Estimated by a model fitted to DFT

formula	theory	work of separation [J/m²]
tetragonal Ni$_3$P (110) with an A15 Nb$_3$Au (111) overlayer	surrogate r²SCAN+rVV10	3.71